Learned estimates of DFT results for possibly hypothetical materials (not simulated directly)

We ran ML-r2SCAN+rVV10 on LiAlP2S6 [C2/c] and found that its predicted band gap Eg is 2.95 eV.

We ran ML-r2SCAN+rVV10 on YGa2(10-11) (P6/mmm) deposited on DyNiSb(100) (F-43m) (remark: this method failed a lab check) and found that its ideal work of separation (W_sep) is 2.01 J/m².

When O-terminated PtCoO2(0001) with a Zn(0001) overlayer is calculated with ML-r2SCAN+rVV10 (remark: this method failed a lab check), the separation work is 2.41 J/m².

We ran ML-r2SCAN meta-GGA on Ba5Al12SnO24 [P3] and found that its effective mass of a hole (m*h) is 10.2 mₑ.

When BaCdGe2O6(40-1) surface [C2/m] is calculated with ML-DFT (PBEsol), the ionization potential is 6.37 eV.

When the CdSe/CdTe heterojunction, strained to InSb (110) is calculated with ML-HSE06 + SOC (remark: this method failed a lab check), the CBM of CdTe relative to CdSe is 0.88 eV.

When the (112) surface of CdBeTe2 [P-4m2] is calculated with ML-r2SCAN+rVV10, the ionization potential is 5.48 eV.

We ran ML-r2SCAN meta-GGA on sulfur dissolved at low concentration in aluminium (Al) [P63/mmc] and found that its solution energy relative to the elemental solute is 0.77 eV.